# Estimates from a network trained on simulations for known or invented materials

Crystal, Method, VBO (LiCl relative to BaSnO3) [eV]
"LiCl (100)/BaSnO3 (100), fit 3", ML-r2SCAN+rVV10 with HSE06 band edges, -0.20